Estimates, from a fitted model

Columns: ML-estimated band gap [eV]; ML-estimated thermal conductivity [W/(cm K)]; ML-estimated Debye θ [K]; ML-estimated melting point T_m [K]; ML-estimated rigidity [GPa]
V2Be2O7, 2.78 0.0362 500 1100 36.5
Ga1.9Al0.1FeSe4, 1.74 0.0257 240 1300 23.2
Li2Cd3(SO3)4, 4.97 0.0153 300 920 18.2
Bi3S2NO11, 3.61 0.0104 260 1000 26.1
KCuPSe3, 1.93 0.0094 180 840 11.4
Y2HgS4 (Pnma), 2.11 0.0176 230 1600 23.3
K3Ta0.05Nb1.95AsSe11, 1.49 0.0074 170 900 10.4
Mg14Ge4.75Si0.25O24, 6.29 0.069 670 2100 82
K0.94Cs0.06Br, 7.11 0.0251 160 970 7.4
Mg0.69Mn0.31S, 3.39 0.0294 440 1700 42.1
CoMnGeSe4, 1.38 0.0167 220 1100 21.6
B4.28O0.66Si0.036Ge0.024, 3.20 0.63 1300 2300 194
La0.99Ce0.01I3, 3.26 0.0069 140 1100 12.2
Ge7As4Se13, 1.30 0.0119 210 790 18.5
Tl2AgBi0.2Sb0.8Br6, 2.11 0.00207 120 610 7.9
Ti3AuCl10, 1.88 0.0081 170 620 8.4